| formula | symmetry | functional | absorption of a small sphere in water (400 to 700 nm) [μm²/μm³] |
|---|---|---|---|
| Mn1 Pt1 | P3$_{1}$21, trigonal | ML-r2SCAN | 10.7 |